Surrogate-model predictions

Q: What does estimated HSE06 give for a copper–titanium defect pair (Cu_i–Ti_Hf) in monoclinic hafnia (remark: shallow levels aren't counted)?
A: The (1-/0) level relative to the valence band maximum is 4.95 eV.

Task: estimate the surrogate HSE06 result for a carbon–arsenic defect pair (C_i–As_C) in 4H-silicon carbide (space group P63mc, no. 186) (remark: shallow levels aren't counted).
Answer: (1-/0) level relative to the valence band maximum 2.32 eV

Q: What does ML-estimated HSE06 give for an indium–boron defect pair (In_Al–B_Al) in aluminum nitride (remark: shallow levels aren't counted)?
A: The (2-/0) level relative to the valence band maximum is 5.58 eV.

Q: What does ML-HSE06 give for a zirconium–beryllium defect pair (Zr_Al–Be_Al) in alpha-aluminum oxide (remark: shallow levels aren't counted)?
A: The (1-/0) level relative to the valence band maximum is 6.58 eV.